Zn0.3125Cd0.6875Te/Zn0.8125Cd0.1875Te on CdTe(001) / ML-HSE06 with spin–orbit coupling (remark: this method failed a lab check) / electron barrier from the first layer into the second 0.2 eV
AlAs/In0.75Al0.1875Ga0.0625As on GaAs(001) / ML-HSE06 with spin–orbit coupling (remark: this method failed a lab check) / electron barrier from the first layer into the second -0.4 eV
In0.6875Al0.3125As0.8125P0.1875/AlAs0.125Sb0.875 on InP(001) / ML-HSE06 with spin–orbit coupling (remark: this method failed a lab check) / electron barrier from the first layer into the second 0.6 eV
In0.625Al0.0625Ga0.3125As/In0.1875Al0.6875Ga0.125P heterojunction, strained to Ge (110) / ML-HSE06 with spin–orbit coupling (remark: this method failed a lab check) / electron barrier from the first layer into the second 0.4 eV
AlGaSb (Al fraction 0.5625)/Al0.5Ga0.5As0.25Sb0.75 heterojunction, strained to GaSb (001) / ML-HSE06 with spin–orbit coupling (remark: this method failed a lab check) / electron barrier from the first layer into the second -0.2 eV
AlAs0.6875P0.3125/In0.5Ga0.5P on Ge(110) / ML-HSE06 with spin–orbit coupling (remark: this method failed a lab check) / electron barrier from the first layer into the second 0.1 eV
Zn0.25Cd0.75S0.3125Te0.6875/InAlSb (In fraction 0.25) heterojunction, strained to GaSb (001) / ML-HSE06 with spin–orbit coupling (remark: this method failed a lab check) / electron barrier from the first layer into the second 0.8 eV
InGaAs (In fraction 0.125)/ZnMgS (Zn fraction 0.5625) heterojunction, strained to Ge (110) / ML-HSE06 with spin–orbit coupling (remark: this method failed a lab check) / electron barrier from the first layer into the second 0.3 eV